Machine-learning estimates, not calculations

{"compound": "monoclinic HfO2", "system": "Be_Hf-Al_Hf pair", "method": "ML-predicted HSE", "remark": "shallow levels aren't counted", "(0/1-) acceptor level above the valence band [eV]": 1.17}